Machine-learning estimates, not calculations

{"compound": "hexagonal Tc(10-10)/tetragonal AlInP2(112) [zincblende (110)] interface", "method": "estimated r2SCAN+rVV10", "remark": "this method failed a lab check: work of separation", "W_sep [J/m^2]": 2.61}
{"compound": "cubic MgAg(110)/cubic LuRh2(110) interface", "method": "estimated r2SCAN+rVV10", "W_sep [J/m^2]": 2.79}
{"compound": "hexagonal LaZn5(11-21)/B1 TbTe(100) interface", "method": "estimated r2SCAN+rVV10", "W_sep [J/m^2]": 1.25}
{"compound": "rhombohedral MoB2(01-12)/cubic Fe(100) interface", "method": "estimated r2SCAN+rVV10", "W_sep [J/m^2]": 3.87}
{"compound": "orthorhombic BaZnOS(001)/orthorhombic La3TaO7(110) interface", "method": "estimated r2SCAN+rVV10", "W_sep [J/m^2]": 0.74}
{"compound": "Fd-3m LiGa(111) on P-3m1 MgCl2(0001)", "method": "estimated r2SCAN+rVV10", "remark": "this method failed a lab check: work of separation", "W_sep [J/m^2]": 0.19}
{"compound": "orthorhombic Ru4Si3(001)/orthorhombic LaRh(010) interface", "method": "estimated r2SCAN+rVV10", "W_sep [J/m^2]": 3.07}
{"compound": "hexagonal Re(10-11)/hexagonal AlN(11-20) interface", "method": "estimated r2SCAN+rVV10", "remark": "this method failed a lab check: work of separation", "W_sep [J/m^2]": 2.85}
{"compound": "B2 NdCd(111)/body-centered cubic Na(110) interface", "method": "estimated r2SCAN+rVV10", "W_sep [J/m^2]": 0.88}
{"compound": "cubic PbF2(110)/rhombohedral Al2O3(0001) interface", "method": "estimated r2SCAN+rVV10", "W_sep [J/m^2]": 1.68}
{"compound": "cubic Laves phase LuIr2(110)/cubic CdTe(110) interface", "method": "estimated r2SCAN+rVV10", "remark": "this method failed a lab check: work of separation", "W_sep [J/m^2]": 1.94}
{"compound": "Fm-3m LiBr(100) on F-43m AlP(100)", "method": "estimated r2SCAN+rVV10", "W_sep [J/m^2]": 0.69}
{"compound": "rhombohedral AgScO2(01-12)/PbFCl-type NdSF(001) interface", "method": "estimated r2SCAN+rVV10", "W_sep [J/m^2]": 0.87}
{"compound": "hexagonal Ho(0001)/rutile-type IrO2(101) interface", "method": "estimated r2SCAN+rVV10", "W_sep [J/m^2]": 5.92}
{"compound": "cubic GaSb(100)/orthorhombic Sr2In2O5(100) interface", "method": "estimated r2SCAN+rVV10", "W_sep [J/m^2]": 2.95}
{"compound": "tetragonal CuAl2(110)/orthorhombic ScAlN2(010) [wurtzite (10-10)] interface", "method": "estimated r2SCAN+rVV10", "remark": "this method failed a lab check: work of separation", "W_sep [J/m^2]": 1.99}
{"compound": "orthorhombic Ni3B(010)/cubic MgAu(100) interface", "method": "estimated r2SCAN+rVV10", "W_sep [J/m^2]": 3.33}
{"compound": "rock-salt ThGe(100)/A15 Nb3Te(100) interface", "method": "estimated r2SCAN+rVV10", "W_sep [J/m^2]": 2.52}
{"compound": "hexagonal Ta2GaC(0001)/cubic MgAu(110) interface", "method": "estimated r2SCAN+rVV10", "W_sep [J/m^2]": 3.41}
{"compound": "Pm-3m CoAl(111) on I4/m Nb5Se4(100)", "method": "estimated r2SCAN+rVV10", "W_sep [J/m^2]": 2.28}
{"compound": "cubic BaF2(110)/cubic antiperovskite K3OI(110) interface", "method": "estimated r2SCAN+rVV10", "W_sep [J/m^2]": 0.54}
{"compound": "Pm-3m SrHg(100) on Fdd2 Y3Ge5(001)", "method": "estimated r2SCAN+rVV10", "W_sep [J/m^2]": 1.61}
{"compound": "P4/mmm NbRu(111) on Pm-3m ThRh3(100)", "method": "estimated r2SCAN+rVV10", "W_sep [J/m^2]": 5.47}
{"compound": "interface between Cu(111) and Y2Si2O7(110) (thortveitite type)", "method": "estimated r2SCAN+rVV10", "remark": "this method failed a lab check: a work of adhesion's change between two substrates", "W_sep [J/m^2]": 0.96}
{"compound": "orthorhombic Hf3AlN(010)/tetragonal Pt2Si(112) interface", "method": "estimated r2SCAN+rVV10", "W_sep [J/m^2]": 4.49}
{"compound": "Pm-3m HoMg(110) on Pm-3m Cu3Au(111)", "method": "estimated r2SCAN+rVV10", "W_sep [J/m^2]": 2.84}
{"compound": "P-3m1 Li2CeP2(10-11) on P42/mnm SnO2(100)", "method": "estimated r2SCAN+rVV10", "W_sep [J/m^2]": 0.84}
{"compound": "tetragonal TaO2(100)/hexagonal TaSi2(0001) interface", "method": "estimated r2SCAN+rVV10", "W_sep [J/m^2]": 2.06}
{"compound": "cubic Fe(110)/rhombohedral Sb(0001) interface", "method": "estimated r2SCAN+rVV10", "W_sep [J/m^2]": 1.72}
{"compound": "Ibam SiSe2(110) on R-3m CdCN2(01-12)", "method": "estimated r2SCAN+rVV10", "W_sep [J/m^2]": 0.26}
{"compound": "tetragonal Mo2N(001)/orthorhombic CsS(011) interface", "method": "estimated r2SCAN+rVV10", "remark": "this method failed a lab check: work of separation", "W_sep [J/m^2]": 1.22}
{"compound": "hexagonal Ta2AlC(0001)/B2 NdZn(100) interface", "method": "estimated r2SCAN+rVV10", "W_sep [J/m^2]": 3.59}